ML-r2SCAN meta-GGA gives SrLiSeF [I4/mmm] a F_vib(100 K) of 34.1 meV atom⁻¹.